CaHf3Th6B2Pb2O24 in P-1
functional: ML-HSE
clamped-ion dielectric permittivity ε(∞): 4.25

IrNi2 in P21/c, (100) surface plane
functional: ML-r²SCAN
vacuum work function: 4.94 eV

Na7VCr3CuF22 in Imm2
functional: ML-r2SCAN+U+rVV10 and HSE06
static εr: 6.50

Ba19Sc8N7 in Fm-3m, neutral Sc vacancy, Sc-rich
functional: ML-r²SCAN
energy of formation: 1.83 eV

Ta5Nb4Ir in P4/mmm, Nb and Ir on each other's sites, charge: 0
functional: ML-r²SCAN
energy cost of swapping two nearby atoms: 0.21 eV

MgO(100) grown on SnO2(100)
functional: ML-r2SCAN+rVV10
remark: this method failed a lab check
interface separation energy: 1.10 J/m2

In0.1875Ga0.8125Sb/InAs0.25P0.625Sb0.125 on In0.5Al0.5As0.5P0.5(001)
functional: ML-HSE06 + SOC
remark: this method failed a lab check
conduction-band edge of InAs0.25P0.625Sb0.125 above that of In0.1875Ga0.8125Sb: -0.48 eV

V2Ag6SO7 in P-31c, neutral Va_O, O-rich
functional: ML-r²SCAN
energy of formation: 3.09 eV

Sr5O2(PO4)2 in P63/m
functional: ML-r²SCAN
hole effective mass: 7.9 m0

Cs2ZrAs2 in Ibam, (120) surface plane
functional: ML-r²SCAN
surface energy γ: 0.20 J/m2

melt-quenched amorphous SiCaON (27.7 at.% Si, 11.9 at.% Ca, 46.5 at.% O and 13.9 at.% N)
functional: ML-r2SCAN+rVV10
remark: a learned potential made the glass
material density: 2.74 g/cm3

BaSr2As6 in Cmmm
functional: ML-r2SCAN+rVV10
E_form: -0.87 eV/atom

amorphous Al96Si4 oxide
functional: ML-r2SCAN+rVV10
remark: a learned potential made the glass
formation energy per atom: -3.21 eV/atom

Si0.59375Ge0.28125Sn0.125/Si0.9375Ge0.0625 on Si(001)
functional: ML-HSE06 + SOC
remark: this method failed a lab check
valence-band edge of Si0.59375Ge0.28125Sn0.125 above that of Si0.9375Ge0.0625: 0.67 eV

CaMgHf7O16 in P1
functional: ML-PBE0
static εr: 18.1

Mg6Au5Zn in Immm
functional: ML-r²SCAN
E_form: -0.53 eV/atom

ZnSiAsP in Cc, Rh_Si
functional: ML-r2SCAN with HSE06 band edges
remark: further charges may be stable
(+/0) donor level above the valence band: 0.49 eV

AgInTeSe in Cc, F_Te
functional: ML-HSE
remark: further charges may be stable
(+/0) donor level above the valence band: 0.94 eV

melt-quenched amorphous SrON (56.6 at.% Sr, 16.9 at.% O and 26.5 at.% N)
functional: ML-r2SCAN with HSE06's shift
remark: a learned potential made the glass; this method failed a lab check
predicted Tauc bandgap Eg: 2.13 eV

MgS0.75Te0.25/In0.375Al0.625As (substrate: InP(110))
functional: ML-HSE06 + SOC
remark: this method failed a lab check
valence-band edge of MgS0.75Te0.25 above that of In0.375Al0.625As: -1.11 eV

Ba8Ti6Si3N5 in Cmmm
functional: ML-r2SCAN, quasi-harmonic to first order
αV/3 at 300 K (r2SCAN): 11.9 ppm/K

film of GeSb2Te4(0001) on AlN(10-10), coincidence cell 2
functional: ML-r2SCAN+rVV10 with HSE06 band edges
valence-band edge of GeSb2Te4 above that of AlN: 1.89 eV

Li4Ge5O12 in P-1
functional: ML-r²SCAN
hole effective mass: 7.4 m0

Y3Cu2Ge3 in Cmcm
functional: ML-r²SCAN
E_form: -0.77 eV/atom